NiTe6 (R-3), (10-10) surface by ML-r²SCAN+rVV10 → surface formation energy 0.33 J/m²
RuIr$_{8}$ (I4/mmm, #139), (301) surface by ML-r2SCAN → DFT-r2SCAN adsorption energy of atomic oxygen 0.31 eV